Predictions of a model fitted to DFT for possibly hypothetical materials (not calculations):

[ML-r²SCAN+rVV10 shifted to the HSE06 gap] zinc gold gallium sulfide ZnAuGaS₃ in P1̄: photon energy at which the direct absorption coefficient reaches 10 μm⁻¹ = 3.40 eV